# Output of a DFT surrogate for known or invented materials (not calculations)

[ML-r2SCAN] La10ZnSi9C2 (space group Fmm2), (021) surface: work function = 2.92 eV
[ML-HSE06] hexagonal ZrK₂Si₃O₉ (space group #176), substitutional Co impurity at the Zr site (remark: further charges may be stable): trap level E_t − E_v (0/-1) = 1.54 eV
[ML-r2SCAN+rVV10] In₀.₆₈Al₀.₂Ge₀.₁₂O₁.₅₆ glass (remark: a learned potential made the glass): volumetric mass density = 5.97 g/cc
[ML-r2SCANh] tetragonal ZnPbMg₂S₄ (space group #121): predicted energy band gap = 2.67 eV
[ML-r2SCAN] amorphous As57La32Ta11 oxynitride with 33% N (remark: a learned potential made the glass): predicted E_gap (incl. tail states) = 2.69 eV
[an ML model of the study of a defect (r2SCAN, against HSE06's band edges)] monoclinic La₂O₄ (space group #12), substitutional N impurity at the O site (remark: further charges may be stable): defect formation energy at mid-gap under the most favorable growth conditions = 3.47 eV
[ML-r2SCAN+rVV10] tetragonal MnLi₄Te₄ (space group #121): predicted energy band gap = 0.00 eV
[ML-PBE0] MgMnGe6O12 (space group P21): static ε_r = 8.3
[ML-r2SCAN+rVV10 with HSE06 band edges] Cu(111)–fluorite-type BaF₂(110) interface: Schottky barrier Φ_n = 4.08 eV
[an ML model of a learned potential] Ga₀.₈₃Al₀.₁₁Ti₀.₀₆OxNy glass (N/(N+O) = 0.3): volumetric mass density = 4.27 g/cc
[ML-RPBE] RhPd3Ge4 (space group Pm), (011) surface: DFT-RPBE adsorption energy E_ads of H = -0.05 eV
[ML-r2SCAN] rhombohedral Mg₃Ge (space group #167): E_form = -0.04 eV/atom
[ML-r2SCAN] La in Ag at 600 K: grain boundary segregation free energy = -0.93 eV
[an ML model of a learned potential] amorphous Al75As25 oxynitride with 24% N: volumetric mass density = 3.38 g/cc
[ML-r2SCAN] La3Co4P4 (space group Immm): bulk modulus B = 115 GPa
[ML-r2SCAN] monoclinic PuNa₂Rb₂O₄ (space group #12): electron effective mass m* = 12.2 m_e